Estimated by a model fitted to DFT

When Mo_{i} diffusion in AlN (q = 0) is calculated with estimated DFT-r2SCAN, the migration barrier is 2.26 eV.

We ran ML-estimated DFT-HSE06 on a complex of Na replacing Ga and C replacing N in GaN (remark: shallow levels aren't counted) and found that its (+/-) defect level above the top of the valence band is 1.33 eV.

When F on As's site next to interstitial Mn in zinc-blende AlAs [F-43m] is calculated with ML-DFT-HSE06, the association energy (F_{As}^{×} + Mn_{i}^{•} ⇌ (F_{As}–Mn_{i})^{•}, positive if bound) is 1.14 eV.

We ran ML-DFT-HSE06 on a complex of a F interstitial and Ga replacing B in h-BN [P63/mmc] and found that its association energy (Fermi level at the conduction band minimum, positive if bound) is 0.16 eV.

We ran estimated DFT-HSE06 on a complex of a Cr interstitial and Sn replacing Hf in monoclinic HfO2 [P21/c] (remark: shallow levels aren't counted) and found that its (4+/3+) defect level above the top of the valence band is 1.12 eV.

When a complex of a Co interstitial and Ti replacing Ga in β-Ga2O3 is calculated with estimated DFT-HSE06, the association energy (Ti_{Ga}^{•} + Co_{i}^{•} ⇌ (Ti_{Ga}–Co_{i})^{••}, positive if bound) is -0.46 eV.

We ran ML-estimated DFT-HSE06 on a complex of P replacing C and H replacing C in 3C-SiC and found that its association energy (H_{C}^{×} + P_{C}^{•} ⇌ (H_{C}–P_{C})^{•}, positive if bound) is 0.73 eV.

When Zr on Ti's site next to interstitial Be in anatase TiO2 [I41/amd] is calculated with ML-estimated DFT-HSE06, the association energy (Zr_{Ti}^{×} + Be_{i}^{••} ⇌ (Zr_{Ti}–Be_{i})^{••}, positive if bound) is -0.1 eV.

We ran ML-estimated DFT-HSE06 on a complex of W replacing Hf and Be replacing Hf in ZrHfO4 [Pc] (an ordered alloy) and found that its association energy (Be_{Hf}′′ + W_{Hf}′′′′ ⇌ (Be_{Hf}–W_{Hf})′′′′′′, positive if bound) is -0.67 eV.

We ran estimated DFT-HSE06 on a complex of O on the La site and Be replacing Al in rhombohedral AlLaO3 (remark: shallow levels aren't counted) and found that its (4+/3+) defect level above the top of the valence band is 0.31 eV.

When a complex of a C interstitial and Nb replacing Mo in 2H-MoS2 is calculated with estimated DFT-HSE06, the association energy (Fermi level at the valence band maximum, positive if bound) is 1.2 eV.

We ran surrogate DFT-HSE06 on a complex of a Cu interstitial and B replacing Ge in zinc-blende SiGe (an ordered alloy) and found that its association energy (neutral pair from neutral constituents, positive if bound) is 1.56 eV.

We ran estimated DFT-HSE06 on a complex of a Co interstitial and a Hf vacancy defect in HfSiO4 [I41/amd] (remark: shallow levels aren't counted) and found that its (+/0) defect level above the top of the valence band is 1.59 eV.

We ran ML-predicted DFT-HSE06 on a complex of a Be interstitial and Ga replacing Sc in cubic Sc2O3 and found that its association energy (Ga_{Sc}′′ + Be_{i}^{×} ⇌ (Ga_{Sc}–Be_{i})′′, positive if bound) is 0.95 eV.

We ran surrogate DFT-HSE06 on a complex of Si replacing O and Ba replacing Zn in ZnGaInO4 [P2/m] (an ordered alloy) and found that its association energy (Ba_{Zn}^{×} + Si_{O}^{×} ⇌ (Ba_{Zn}–Si_{O})^{×}, positive if bound) is 0.57 eV.

When a complex of In replacing Zr and Ge replacing Zr in monoclinic ZrO2 is calculated with estimated DFT-HSE06 (remark: shallow levels aren't counted), the (-/3-) defect level above the top of the valence band is 3.89 eV.